{"compound": "monoclinic SrLiBiSe3", "space_group": "Pm", "method": "ML-r²SCAN+rVV10", "constant-volume specific heat (Cv, 298 K) [kJ/(kg K)]": 0.263}
{"compound": "orthorhombic BaAgScS3", "space_group": "Cmcm", "method": "ML-r2SCAN", "predicted SOC-corrected band gap [eV]": 1.45}